Estimated by a model fitted to DFT

At the ML-HSE06 level, Al on Hf's site next to Lu on Hf's site in monoclinic HfO2 (space group P21/c) shows a binding energy with pair and constituents neutral of 1.52 eV.